Calculated results with some random noise added

At the approximate HSE06 level, Cl occupying one O site adjacent to an interstitial O atom in monoclinic ZrO2 shows a ε(-1/-2) − E_V of 5.1 eV.

According to approximate r2SCAN, N on interstitial sites in Ni (space group Fm-3m) (fcc) has a migration barrier (in all three dimensions) of 1.17 eV.

At the approximate HSE06 level, the 1NN complex of the Ge-on-Al substitution with one F atom in place of a host O atom in α-Al2O3 shows a binding energy (positive if they attract) (Fermi level at the valence band's top) of -0.45 eV.

At the approximate HSE06 level, As(i), q = +3 in quartz-type GeO2 shows an energy barrier for diffusion (excluding formation) (along [0 1 0]) of 1.46 eV.

At the approximate HSE06 level, a complex of a H atom at an interstitial site and a H interstitial in bixbyite Y2O3 shows a thermodynamic 0/-2 level above the valence band of 3.53 eV.

At the approximate HSE06 level, a complex of Ge substituting for Si and substitutional Si on the N sublattice in β-Si3N4 (remark: Ge_Si–Si_N(+1) can rearrange into a lower defect; the host may rearrange around Ge_Si–Si_N(+1); Ge_Si–Si_N can rearrange into a lower defect) shows a binding energy (positive if they attract) (Ge_Si(0) + Si_N(+1) → Ge_Si–Si_N(+1)) of 0.51 eV.

According to approximate HSE06, the first-neighbour pair formed by substitutional Zr on the La site and a single La vacancy in hexagonal La2O3 (remark: the host may rearrange around Zr_La–v_La(0)) has a 0/-2 level, VBM-referenced of 1.87 eV.

At the approximate HSE06 level, the Si_In-Zr_In pair in bixbyite In2O3 shows a Fermi-level-dependent binding energy at mid-gap of -0.12 eV.